Machine-learning estimates, not calculations

crystal, symmetry, case, functional, migration barrier [eV]
corundum aluminum oxide, -, "interstitial tungsten diffusion, q=+1", estimated r²SCAN, 2.64
SiO2, P3221, "P migration by the vacancy mechanism, α-quartz, on O's site, paired with a vacancy of O, charge +3", estimated r²SCAN, 3.59
zinc telluride, -, "diffusion of the W_Zn-V_Zn complex, q=-2", ML-predicted r²SCAN, 1.61
rock-salt tantalum monocarbide, -, diffusion of the Cl_C-V_C complex, ML-predicted r²SCAN, 3.29
zinc-blende ZnS, -, "interstitial platinum diffusion, q=+1", estimated r²SCAN, 0.48
cadmium telluride, -, "interstitial calcium diffusion, q=+2", ML-r²SCAN, 0.94
gallium(III) phosphide, -, "interstitial tungsten diffusion, q=+2", ML-estimated r²SCAN, 1.27
MgO, Fm-3m, "Co migration by the interstitial mechanism, rock-salt, charge -1", surrogate HSE, 0.62
bixbyite scandia, -, "interstitial copper diffusion, q=+2", ML-estimated HSE, 1.16
GaAs, F-43m, "Bi migration by the interstitial mechanism, zinc-blende, charge +3", ML-estimated r²SCAN, 1.49
LaAlO3, R-3c, "Ga migration by the interstitial mechanism, rhombohedral, charge +3", surrogate HSE, 0.98
Ir, Fm-3m, "P migration by the vacancy mechanism, fcc, on Ir's site, paired with a vacancy of Ir", estimated r²SCAN, 1.65
aluminum nitride, -, "interstitial titanium diffusion, q=0", estimated r²SCAN, 2.15
tetragonal stannous oxide, -, "interstitial arsenic diffusion, q=+3", estimated r²SCAN, 1.08
4H-silicon carbide, -, "interstitial iron diffusion, q=+1", estimated r²SCAN, 2.35
hexagonal lanthana, -, "diffusion of the Cl_O-V_O complex, q=+3", surrogate r²SCAN, 1.25